ML estimates (not simulated directly):

C2 Ca4 Cu1 Li1 O10 [Amm2] by ML-HSE06 -> estimated bandgap 3.0 eV
Au (100) (Fm-3m) deposited on Ba3TiS5 (001) (I4/mcm) by ML-r²SCAN+rVV10 with HSE06 band edges (remark: this method failed a lab check) -> electron Schottky barrier 1.0 eV
Ca8 Hf1 O24 Ti7 [I4mm], one hafnium and one titanium atom with their lattice sites swapped, charge: 0 by ML-r2SCAN -> formation energy of a close antisite pair -0.2 eV
In0.125Ga0.875As0.125Sb0.875/InAs heterojunction, (110) orientation, at the in-plane lattice constant of InP0.5625Sb0.4375 by ML-HSE06+SOC (remark: this method failed a lab check) -> valence-band offset (In0.125Ga0.875As0.125Sb0.875 minus InAs) 0.6 eV